Estimates, from a fitted model

Columns: ML-estimated low-frequency dielectric constant; ML-estimated compression modulus [GPa]; ML-estimated formation enthalpy [eV/atom]; ML-estimated total thermal conductivity [W m⁻¹ K⁻¹]; ML-estimated highest Raman-active frequency [wavenumbers]
SrHfTiO5: 41.0, 140, -3.53, 2.32, 849
Cu5Nb4O15: 15.9, 74, -2.00, 3.01, 851
Ba2Mg0.9Zn0.1WO6: 18.7, 140, -3.00, 3.57, 816
Mo2S6Sn: 15.4, 47, -0.71, 11.3, 423
CsDyGeO4: 10.1, 71, -2.77, 1.98, 829
Ba2In0.7Yb0.3NbCe0.018O6.036: 37.8, 150, -3.10, 2.55, 787
CoMnO4Sr: 13.3, 120, -2.20, 2.29, 697
In2NiO4 spinel: 10.5, 180, -1.72, 7.1, 650
KMoNbO6: 19.7, 57, -2.40, 1.91, 1016
Cl2O8Te: 6.9, 16, -0.24, 1.82, 1112
O4Sb2Sr: 9.5, 31, -2.05, 1.92, 710
K3LaO3: 11.8, 42, -2.27, 1.75, 442
Mn0.5Fe2.5O4: 18.2, 180, -1.75, 6.6, 648
O6S2Si: 5.2, 24, -1.77, 5.5, 1176
LaO6PSr2: 15.0, 110, -3.37, 1.77, 960
Ag0.85Cu0.15Br: 10.2, 34, -0.51, 0.362, 138
MgMnO6Pr2: 20.5, 160, -3.15, 2.91, 682
La2CuSe4O16 (P-1): 8.4, 50, -1.60, 2.06, 983
Ba2YbNbNd0.0162Lu0.0018O6.036: 34.5, 140, -3.46, 3.00, 756
La2MgMnO6: 22.7, 150, -3.19, 3.44, 696
Be0.6Mn0.4O (Fm-3m): 12.5, 170, -2.66, 10.2, 720
CaCo0.92Al0.08Fe0.08Si1.92O6: 8.5, 120, -2.92, 4.24, 1048
KLaNb2O7: 58, 80, -3.10, 1.65, 911
Sr0.1Ba0.91Sn1.01Fe0.01Si0.98O5: 11.4, 100, -2.82, 2.35, 1018
Br2Ge2O (No. 36): 12.2, 14, -0.88, 0.96, 718
Ga0.96In0.04N: 10.0, 190, -0.69, 52, 699
CsTaO3: 127, 65, -2.87, 3.24, 640
InKO6S2: 7.7, 27, -1.69, 1.98, 1083
ErV0.9Fe0.1O4: 11.2, 140, -3.12, 6.3, 887
B3K3N3O11Tl: 6.3, 25, -1.40, 1.32, 1595
Ba1.9Eu0.036InO6.05SbSr0.1 (Fm-3m): 18.1, 150, -2.53, 4.55, 764
Ca2Ge2MgO7: 12.8, 90, -2.73, 2.35, 843